# Neural-network predictions for materials that may not exist

1. a-TeO2-Al2O3-GeO2-Bi2O3 (molar ratio 63.4:21.1:12.4:3.1): ML-r2SCAN with HSE06's shift (remark: a learned potential made the glass; this method failed a lab check) estimated Tauc gap energy E_T 3.90 eV
2. Ru (0001)/CeO2 (110) interface: ML-r2SCAN+rVV10 with HSE06 band edges n-type Schottky barrier 0.83 eV
3. MgAg on 6H-SiC (000-1): ML-r2SCAN meta-GGA energy per unit interface area 1.86 J m-2
4. NiReC (Pnma): ML-r2SCAN meta-GGA formation enthalpy 0.15 eV/atom
5. (10-10)-oriented SrZnOTe surface (P63mc): ML-r2SCAN+rVV10 valence band maximum below the vacuum level 4.93 eV
6. erbium lutetium gallium phosphide ErLuGa2P2 (Cmm2): ML-r2SCAN meta-GGA formation enthalpy -1.10 eV/atom
7. Zn3Se2O (P2/m), Se on Zn's site: ML-r2SCAN with HSE06 band edges (remark: further charges may be stable) (+/0) level relative to the valence band maximum 0.59 eV
8. magnesium zinc beryllium sulfide MgZnBeS3 (R3m), (11-20) surface: ML-r2SCAN meta-GGA E_surf 0.53 J m-2
9. magnesium tungsten nitride MgWN2 (R-3m), (10-14) surface: ML-r2SCAN meta-GGA E_surf 1.21 J m-2
10. Mg8Mn8IBr7O16 (P21/c): ML-r2SCAN+U average electron effective mass 6.7 m_e
11. Al0.625Ga0.375As0.625P0.375–AlAs0.875Sb0.125 heterointerface, (110) orientation, at the in-plane lattice constant of GaAs: ML-HSE06 with spin–orbit coupling (remark: this method failed a lab check) ΔE_v (Al0.625Ga0.375As0.625P0.375 relative to AlAs0.875Sb0.125) -0.22 eV
12. Hf-Sn compound Hf5Sn2 (Imm2): ML-r2SCAN meta-GGA elastic shear modulus 45.5 GPa
13. a-Al2O3-Bi2O3 (46 mol% Bi2O3, balance Al2O3): ML-r2SCAN with HSE06's shift (remark: a learned potential made the glass; this method failed a lab check) estimated Tauc gap energy E_T 3.67 eV
14. Li5Sb4Te3SeS6 (C2/c): ML-r2SCAN meta-GGA ε_∞ (r2SCAN) 12.4
15. BiCuS2 (Cmcm): ML-r2SCAN meta-GGA average lattice thermal conductivity κ_L at 300 K without isotope scattering (Boltzmann transport equation, r2SCAN) 2.03 W/(m K)
16. sodium zinc phosphide NaZnP (P-1): ML-r2SCAN+rVV10 elastic shear modulus 31.3 GPa